# Output of a DFT surrogate for possibly hypothetical materials (not first-principles results)

[ML-r2SCAN with HSE06 band edges] PdZn/H-terminated diamond (110) interface (remark: this method failed a lab check): barrier height Φ_Bn = 4.89 eV
[ML-r2SCAN+rVV10] Sr2CdSbP (P2_1/m) (remark: without LO-TO splitting): highest phonon wavenumber at q = 0 (without LO–TO splitting) = 319 cm-1
[ML-r2SCAN on a learned potential's paths] PrRhGa3 (I4mm), Ga migration by the vacancy mechanism, path: the easiest: migration barrier = 0.59 eV
[ML-r²SCAN] MoLa on amorphous HfO2 (remark: a learned potential made the glass; this method failed a lab check): effective gate work function φ_m,eff = 3.29 eV